- BHf16S24 (P-1): ML-DFT-HSE06 estimated band gap 0.00 eV